Surrogate-model predictions

According to estimated r2SCAN+rVV10, a cubic ZrRu (110)/antifluorite diiridium phosphide (100) stack has a work of separation of 5.17 J/m². At the estimated r2SCAN+rVV10 level, cerium (111)/CrB-type niobium monoboride (010) (remark: this method has passed no lab check, and failed one on pairs that react) shows a work of separation of 3.42 J/m². At the estimated r2SCAN+rVV10 level, an orthorhombic Ir2Si (001)/B27-TiB (101) stack shows a work of separation of 5.38 J/m². According to estimated r2SCAN+rVV10, a fcc nickel (111)/cubic V3Sb (110) stack has a work of separation of 4.68 J/m². According to estimated r2SCAN+rVV10, a hexagonal Sc5Si3 (10-10)/monoclinic niobium triselenide (001) stack has a work of separation of 2.51 J/m². At the estimated r2SCAN+rVV10 level, a monoclinic Ni3Sn4 (20-1)/bcc tantalum (111) stack shows a work of separation of 3.6 J/m². According to estimated r2SCAN+rVV10, a hexagonal titanium monoselenide (10-10)/cubic LaPb3 (100) stack has a work of separation of 1.04 J/m². According to estimated r2SCAN+rVV10, a tetragonal titanium trialuminide (001)/bcc vanadium (111) stack has a work of separation of 3.95 J/m². According to estimated r2SCAN+rVV10, P63/m Nb3S4(11-20) on P-3m1 Sc2C(0001) has a work of separation of 2.47 J/m². At the estimated r2SCAN+rVV10 level, CuAu (101)/ruthenium diboride-type osmium diboride (210) (remark: this method has passed no lab check, and failed one on pairs that react) shows a work of separation of 2.72 J/m². At the estimated r2SCAN+rVV10 level, a cubic zirconium dodecaboride (111)/M-LiTa3O8 (010) stack (remark: this method failed a lab check: work of separation) shows a work of separation of 2.02 J/m². At the estimated r2SCAN+rVV10 level, an orthorhombic Nb5B6 (010)/cubic Ba3SnO (110) stack shows a work of separation of 1.42 J/m². According to estimated r2SCAN+rVV10, P63/mmc Pt2B(0001) on F-43m InP(110) (remark: this method failed a lab check: work of separation) has a work of separation of 2.25 J/m². According to estimated r2SCAN+rVV10, C2/m CuAl(11-2) on P63/mmc V2GaC(10-10) has a work of separation of 2.44 J/m². At the estimated r2SCAN+rVV10 level, an orthorhombic copper germanium telluride (010)/δ-ZnCl2 (010) stack (remark: this method failed a lab check: work of separation) shows a work of separation of 0.31 J/m². According to estimated r2SCAN+rVV10, Ag(001) on OsB2(110) (ruthenium diboride structure) (remark: this method has passed no lab check, and failed one on pairs that react) has a work of separation of 2.46 J/m².